Estimated by a model fitted to DFT

[ML-estimated r2SCAN+rVV10] cubic CoSi(111) on top of β-W(111): work per unit area to separate the interface into two free surfaces = 5.4 J/m2
[ML-estimated r2SCAN+rVV10] L12 VRh3(110) on top of hexagonal NiSb(10-10): work per unit area to separate the interface into two free surfaces = 4 J/m2
[ML-estimated r2SCAN+rVV10] fcc Cu(100) on top of FeB-type ZrGe(110): work per unit area to separate the interface into two free surfaces = 2.5 J/m2
[ML-estimated r2SCAN+rVV10] cubic La(111) on top of A15 Cr3Si(100): work per unit area to separate the interface into two free surfaces = 3.3 J/m2
[ML-estimated r2SCAN+rVV10] hexagonal TaSi2(10-10) on top of D8m V5Si3(100): work per unit area to separate the interface into two free surfaces = 4.4 J/m2
[ML-estimated r2SCAN+rVV10] bct Pa(110) on top of cubic Cs2GeF6(111) (remark: this method failed a lab check: work of separation): work per unit area to separate the interface into two free surfaces = 1.2 J/m2
[ML-estimated r2SCAN+rVV10] I4/m Ti5Se4(110) on P6/mmm ScB2(11-20): work per unit area to separate the interface into two free surfaces = 1.9 J/m2
[ML-estimated r2SCAN+rVV10] Pbam Ru5Si3(010) on P63/mmc Tm(10-11): work per unit area to separate the interface into two free surfaces = 4.1 J/m2
[ML-estimated r2SCAN+rVV10] rhombohedral Bi(0001) on top of β-NaN3(01-12) (remark: this method failed a lab check: work of separation): work per unit area to separate the interface into two free surfaces = 0.2 J/m2
[ML-estimated r2SCAN+rVV10] fluorite-type PrH2(111) on top of fluorite-type PtIn2(111): work per unit area to separate the interface into two free surfaces = 1.3 J/m2
[ML-estimated r2SCAN+rVV10] Cu(111) on MgAl2O4(001) (spinel structure) (remark: this method failed a lab check: a work of adhesion's change between two substrates): reversible work per unit area to separate the interface into two free surfaces = 0.8 J/m2
[ML-estimated r2SCAN+rVV10] cubic Co2MnGa(110) on top of cubic HfRu(111): work per unit area to separate the interface into two free surfaces = 4.4 J/m2
[ML-estimated r2SCAN+rVV10] RuAl(110) on top of Mo-terminated Mo3Si(110) (remark: this method has passed no lab check, and failed one on pairs that react): reversible work per unit area to separate the interface into two free surfaces = 4.4 J/m2
[ML-estimated r2SCAN+rVV10] monoclinic MoO2(10-1) on top of orthorhombic Ta3N5(001) (remark: this method failed a lab check: work of separation): work per unit area to separate the interface into two free surfaces = 1.3 J/m2
[ML-estimated r2SCAN+rVV10] bcc Na(110) on top of hexagonal Hf3Al3C5(0001): work per unit area to separate the interface into two free surfaces = 1 J/m2
[ML-estimated r2SCAN+rVV10] fcc Cu(100) on top of orthorhombic Ca2Si(001) (remark: this method failed a lab check: work of separation): work per unit area to separate the interface into two free surfaces = 2 J/m2
[ML-estimated r2SCAN+rVV10] hexagonal K3P(10-10) on top of trigonal HfSe2(0001): work per unit area to separate the interface into two free surfaces = 0.5 J/m2
[ML-estimated r2SCAN+rVV10] A15 Cr3Si(110) on top of body-centered tetragonal In(001): work per unit area to separate the interface into two free surfaces = 3.1 J/m2
[ML-estimated r2SCAN+rVV10] cubic TiRu(111) on top of cubic CoSi2(111): work per unit area to separate the interface into two free surfaces = 4.2 J/m2
[ML-estimated r2SCAN+rVV10] cubic NbN(100) on top of cubic GaN(110) (remark: this method failed a lab check: work of separation): work per unit area to separate the interface into two free surfaces = 2.2 J/m2
[ML-estimated r2SCAN+rVV10] I-42d AgAlSe2(101) on Pnma YCuS2(100): work per unit area to separate the interface into two free surfaces = 0.5 J/m2
[ML-estimated r2SCAN+rVV10] cubic V3Si(111) on top of β′-NbRu(110): work per unit area to separate the interface into two free surfaces = 4.7 J/m2
[ML-estimated r2SCAN+rVV10] Fm-3m NbN(100) on Fm-3m ScSb(100): work per unit area to separate the interface into two free surfaces = 1.1 J/m2
[ML-estimated r2SCAN+rVV10] Fm-3m ThSe(100) on Pm-3m CsCl(110) (remark: this method failed a lab check: work of separation): work per unit area to separate the interface into two free surfaces = 0.3 J/m2
[ML-estimated r2SCAN+rVV10] cubic CuBr(110) on top of cubic CoAl2O4(110): work per unit area to separate the interface into two free surfaces = 0.9 J/m2
[ML-estimated r2SCAN+rVV10] Fm-3m Ag(110) on Pna21 LiB3O5(100) (remark: this method failed a lab check: work of separation): work per unit area to separate the interface into two free surfaces = 0.6 J/m2
[ML-estimated r2SCAN+rVV10] B2 VTc(100) on top of monoclinic HfO2(11-1) (remark: this method failed a lab check: work of separation): work per unit area to separate the interface into two free surfaces = 2.8 J/m2
[ML-estimated r2SCAN+rVV10] hexagonal GaS(0001) on top of rhombohedral KTbS2(0001): work per unit area to separate the interface into two free surfaces = 0.2 J/m2
[ML-estimated r2SCAN+rVV10] Im-3m Nb(111) on P63/mmc YSF(0001) (remark: this method failed a lab check: work of separation): work per unit area to separate the interface into two free surfaces = 1.3 J/m2
[ML-estimated r2SCAN+rVV10] fcc Cu(110) on top of cubic NbN(100): work per unit area to separate the interface into two free surfaces = 2 J/m2
[ML-estimated r2SCAN+rVV10] Pm-3m TiIr3(100) on Im-3 IrP3(110) (remark: this method failed a lab check: work of separation): work per unit area to separate the interface into two free surfaces = 4.4 J/m2
[ML-estimated r2SCAN+rVV10] V(110) on SrO(001) (rock salt structure) (remark: this method failed a lab check: a work of adhesion's change between two substrates): reversible work per unit area to separate the interface into two free surfaces = 1.3 J/m2